Machine-learning estimates, not calculations

Compound	Symmetry	Case	Method	Remark	Result
o-HfO2	Pca2_1, No. 29	Nb_Hf–Sc_Hf	ML-predicted HSE06	-	pair binding energy (positive = bound) for (Nb_Hf-Sc_Hf)[−3] formed from Nb_Hf[−2] + Sc_Hf[−1] -0.17 eV
rhombohedral LaAlO3	R-3c	N on O's site next to interstitial vanadium (V, which isn't a vacancy)	ML-estimated HSE06	shallow levels aren't counted	transition level ε(+4/+6) measured from the VBM 0.67 eV
fluorite-type CoSi2	-	Pt–vacancy pair moving on the Si sublattice	ML-estimated r2SCAN	-	migration barrier 1.97 eV
zinc-blende Si0.5Ge0.5	-	Lu_Ge–P_Si, ordered alloy phase	ML-estimated HSE06	-	pair binding energy (positive = bound) for (Lu_Ge-P_Si)[0] formed from Lu_Ge[−1] + P_Si[+1] 0.89 eV